| formula | symmetry | system | functional | remark | result |
|---|---|---|---|---|---|
| Er3CuBaS7 | P63 | Rb at the Ba position | ML-r2SCAN with HSE06 band edges | further charges may be stable; 4f levels left out | (−1/0) defect level above the top of the valence band 0.22 eV |
| a-Si25.8Na15.1O59.1 | - | - | ML-r2SCAN+rVV10 | a learned potential made the glass | ρ 2.35 g/cm^3 |
| KWO3 | Pnma | - | ML-r²SCAN | - | shear modulus 96 GPa |
| SrPd2In2 | P4/nmm | - | ML-r²SCAN | - | incompressibility 75 GPa |
| (0 0 1)-oriented Ca2RuZn2 surface | Immm | - | ML-r²SCAN | - | work function 2.18 eV |
| Ca4OSe3 | Pmn21 | O vacancy, Δμ at the growth limit of lowest defect ΔHf | ML-r2SCAN with HSE06 band edges | further charges may be stable | defect formation energy at mid-gap -0.19 eV |
| AuZn | Immm | (011) surface | ML-r²SCAN | - | surface energy 0.85 J/m2 |
| amorphous Ta/Ti-doped TeO2 (12 cation % Ta and 6 cation % Ti) | - | - | ML-r2SCAN+rVV10 | a learned potential made the glass | modulus of elasticity 52.4 GPa |
| Na3AlMo2O9 | Pna21 | - | ML-r²SCAN | - | static εr 6.17 |
| LiGaGeO4 | R3 | interstitial Mg atom | an ML model of the study of a defect (r2SCAN, against HSE06's band edges, with one trapped carrier's self-interaction removed) | further charges may be stable | mid-gap defect formation energy in the most favourable chemical-potential limit 0.29 eV |
| Li2FeW2O8 | P-1 | Cr on Fe's site | ML-HSE06 | further charges may be stable | (0/+1) defect level above the top of the valence band 1.70 eV |
| Ba4SrO5 | I4/m | Ho on Sr's site | ML-r2SCAN with HSE06 band edges | further charges may be stable; 4f levels left out | (0/+1) defect level above the top of the valence band 3.48 eV |